Estimates, from a fitted model

For each compound: ML-estimated band gap [electron-volts]; ML-estimated thermal conductivity [W/(m K)]
NiMo0.5W0.5O4 is 2.12 3.36
Al3Ge9B2N17 is 4.02 12.2
K2Ce2TiTe8Mn2 is 0.75 0.64
NaLiAs2S3.95Se0.05 is 2.06 1.17
Ga1.19Sb0.81Te0.015 is 0.66 4.87
Sn0.8Ge0.2S is 1.28 0.88
YH2BrO2 is 5.60 1.93
CaRu0.23Ti0.77O3 is 1.78 2.41
Cs2DyAg3Se4 is 1.83 0.399
Mn2Al2SiO8 is 3.01 3.37
Pb0.9Sr0.1Se is 0.43 1.03
GaN0.81As0.19 is 2.01 22.0
Cs2Zn3S4 is 3.98 1.09
AsNb2Se11Tl3 is 1.18 0.58
EuCaAs5S10 is 1.48 0.98
YBiMo2O9 is 2.88 1.53
KI0.99Br0.01 is 6.07 2.27
SrGa4S7 (Pc, monoclinic) is 3.58 1.02
Tl2TeO6 is 2.07 8.6
Si3PtSe6Br8 is 1.68 0.98
Ni3O8P0.7V1.3 is 2.46 3.89
NiTi2(SN)2 is 0.59 5.2
P3CoSe6 is 1.51 4.33
BeBi0.2Fe1.8O4 is 2.00 6.2